Estimates for ideal, clean interfaces

orthorhombic ScSi(111)/orthorhombic FeAl₆(100) junction by estimated r2SCAN+rVV10 => ideal work of separation 2.24 J/m^2
Ca(111) on top of wurtzite-type BeO(101̄0) by estimated r2SCAN+rVV10 (remark: this method failed a lab check: a work of adhesion's change between two substrates) => ideal work of separation 0.49 J/m^2
P63/mmc Ru(0001) on F-43m GaAs(111)A by estimated r2SCAN+rVV10 (remark: this method failed a lab check: work of separation) => ideal work of separation 2.58 J/m^2
Fm-3m Fe3Al(100) on Fm-3m BaS(100) by estimated r2SCAN+rVV10 (remark: this method failed a lab check: work of separation) => ideal work of separation 0.97 J/m^2
P63/mmc Ti(10-11) on Fm-3m Na2O(110) by estimated r2SCAN+rVV10 (remark: this method failed a lab check: work of separation) => ideal work of separation 2.13 J/m^2
tetragonal Zr₃Te(110)/tetragonal BaNb₇O₉(001) junction by estimated r2SCAN+rVV10 => ideal work of separation 2.54 J/m^2
I-4 Ni3P(110) on Pm-3n Nb3Ge(110) by estimated r2SCAN+rVV10 => ideal work of separation 4.3 J/m^2
tetragonal Ta₂Si(101)/cubic BaO(100) junction by estimated r2SCAN+rVV10 (remark: this method failed a lab check: work of separation) => ideal work of separation 1.76 J/m^2
WC-type MoP(0001)/orthorhombic LaAsTe(001) junction by estimated r2SCAN+rVV10 (remark: this method failed a lab check: work of separation) => ideal work of separation 2.45 J/m^2
monoclinic CuNbO₃(110)/tetragonal Bi₂O₂Te(101) junction by estimated r2SCAN+rVV10 => ideal work of separation 0.6 J/m^2
P63mc MoN(11-20) on Fm-3m PrN(100) by estimated r2SCAN+rVV10 (remark: this method failed a lab check: work of separation) => ideal work of separation 2.33 J/m^2
orthorhombic ThS₂(001)/trigonal CaCd₂P₂(0001) junction by estimated r2SCAN+rVV10 => ideal work of separation 1.11 J/m^2